# Approximate values from a learned model (not first-principles results)

[ML-r2SCAN+rVV10 and r2SCAN] LiSn3O3N3H3Cl [R3m]: hole Fröhlich parameter α_h = 3.6
[ML-r²SCAN] Ti₂BiS₄ [I4₁md]: reflectivity at the bottom of the spectral dip = 28.2 %